Calculated results with some random noise added

Within approximate HSE06, N_O-V_O in hexagonal La2O3 (remark: a level of N_O–v_O may be missing) is found to have a transition level ε(1+/2+) measured down from the CBM of 3.48 eV.